Surrogate-model predictions

P63/mmc BaAgSb(10-10) covered by F-43m BeSe(110); ML-estimated r²SCAN+rVV10; ideal work of separation: 0.52 J m⁻²
P63mc CdS(11-20) covered by I41/a CaMoO4(112); ML-estimated r²SCAN+rVV10; ideal work of separation: 0.66 J m⁻²
Fm-3m TaN(100) covered by P21/m HfTe3(001); ML-estimated r²SCAN+rVV10; ideal work of separation: 1.22 J m⁻²
Cmcm TiSi2(010) covered by P6222 NbSi2(10-10); ML-estimated r²SCAN+rVV10; ideal work of separation: 3.44 J m⁻²
Fm-3m InTe(110) on Fdd2 Ba3P4(100); ML-estimated r²SCAN+rVV10 (remark: this method failed a lab check: work of separation); ideal work of separation: 0.95 J m⁻²
R3m BaTiO3(11-20) covered by R-3m SrCN2(11-20); ML-estimated r²SCAN+rVV10; ideal work of separation: 1.04 J m⁻²
R-3 BiI3(0001) covered by P4/mmm TiAl(101); ML-estimated r²SCAN+rVV10 (remark: this method failed a lab check: work of separation); ideal work of separation: 0.9 J m⁻²
F-43m InP(111)A covered by F-43m CdS(111)A; ML-estimated r²SCAN+rVV10; ideal work of separation: 1.02 J m⁻²
P4/mbm YB4(001) covered by I4/m Nb4N5(001); ML-estimated r²SCAN+rVV10; ideal work of separation: 3.4 J m⁻²
I4/mmm Ba4As2O(001) covered by R-3m Y2C(10-14); ML-estimated r²SCAN+rVV10 (remark: this method failed a lab check: work of separation); ideal work of separation: 0.77 J m⁻²
F-43m GaP(110) covered by P63/mmc AuSn(10-11); ML-estimated r²SCAN+rVV10 (remark: this method failed a lab check: work of separation); ideal work of separation: 1.01 J m⁻²
Cmcm ZrSi2(021) covered by Pm-3m ErMg(110); ML-estimated r²SCAN+rVV10; ideal work of separation: 2.77 J m⁻²
P213 PdGa(100) covered by Pnma Cr3C2(100); ML-estimated r²SCAN+rVV10; ideal work of separation: 3.11 J m⁻²
I4/mcm Ba3SiO5(001) covered by I4/mmm MoSi2(001); ML-estimated r²SCAN+rVV10 (remark: this method failed a lab check: work of separation); ideal work of separation: 1.45 J m⁻²
I4/mcm Hf2Si(101) covered by I4/mmm In(001); ML-estimated r²SCAN+rVV10; ideal work of separation: 2.3 J m⁻²
R-3m Sb(0001) covered by P21/m Ir4Si5(10-1); ML-estimated r²SCAN+rVV10; ideal work of separation: 1.04 J m⁻²
Fm-3m ZrC(100) on Pm-3m FeNi3(100); ML-estimated r²SCAN+rVV10; ideal work of separation: 3.18 J m⁻²
I41md NbAs(001) covered by Fm-3m Co(100); ML-estimated r²SCAN+rVV10; ideal work of separation: 4.69 J m⁻²
I4/mmm VNi3(101) on P42/mmc PtS(110); ML-estimated r²SCAN+rVV10 (remark: this method failed a lab check: work of separation); ideal work of separation: 3.93 J m⁻²
Fm-3m NaBr(100) covered by Cmc21 Ag2GeS3(110); ML-estimated r²SCAN+rVV10; ideal work of separation: 0.21 J m⁻²
P42/mnm Bi2MgO6(101) covered by Fm-3m Cu(110); ML-estimated r²SCAN+rVV10 (remark: this method failed a lab check: work of separation); ideal work of separation: 3.2 J m⁻²
R-3m Ti8C5(01-12) covered by Fm-3m Co2FeSi(100); ML-estimated r²SCAN+rVV10; ideal work of separation: 4.28 J m⁻²
Cmcm ZrSi2(001) covered by Cmcm Pd3S(111); ML-estimated r²SCAN+rVV10; ideal work of separation: 3.69 J m⁻²
C2/m TaAs2(10-1) covered by Pm-3m TbHg(111); ML-estimated r²SCAN+rVV10; ideal work of separation: 2.54 J m⁻²